# Approximate values from a learned model for possibly hypothetical materials (not simulated directly)

1. CaZnCdF<sub>6</sub> (10-11) surface in P-31c, from the bulk band edges: ML-r2SCAN+U ionisation energy 8.58 eV
2. CaAg2GeS4 in I-42m, (110) surface: ML-DFT (r2SCAN) surface energy 0.41 J/m^2
3. rubidium lithium molybdate in Cc, Ni on the Li site: ML-hybrid DFT (HSE06) (remark: further charges may be stable) (0/1-) charge transition level above the VBM 5.77 eV
4. C<sub>12</sub>H<sub>8</sub>FeN<sub>2</sub> in P2<sub>1</sub>/m: ML-hybrid DFT (HSE06) high-frequency dielectric constant 3.30